Estimates, from a fitted model

Table. ML-estimated elastic constant C11 [GPa].
Ta₀.₅₁V₀.₄₉ 251
Te0.72Se0.28 31.2
Be₂HfO₄ (R-3, No. 148) 339
TiZn₃AgPt₂ 223
Mo3Sb4.2Te2.8 161
K₂SBr₆ 22.7
Fe₂Pb₃WS₉ 74
In₀.₉₇₂Rb₀.₀₂₈ 46.6
CrRhGe 245
Cs₃CdCl₅ 27.6
BeAgBrCl2 26.4
Ta₂C₀.₈₈₆₅In₀.₀₉₈₅ 420
cubic perovskite CaTlF₃ 98
LiCaF3 133
MoNbV₀.₄₈Ti₀.₅₂ 283
EuMg₀.₈₇Ta₀.₁₃O₃ 250
TmBiBr₆ 26.8
Cs5Hf2HF14 41.4
GeAu 117
Mg₀.₉Mn₀.₁O₂Li₂ 206
LaYb12Ru4 67
Fe1.83Ni2.17 239
Fe₀.₉₃₀₆Mg₀.₀₀₉₄O (Fm-3m, No. 225) 229
CsGaO₂ 119
Ca₂P₂Co₃O₂ 233
Ti₀.₆₃V₀.₃₇ 145
Fe1.192Zr1.788Sn 194
RbNaO 76
Zn₃SiF₁₀ 99
Ca9MnZn3Sb6O29 234
In₃AsSe₃ 53
V₀.₈₉Cr₀.₁₁ 259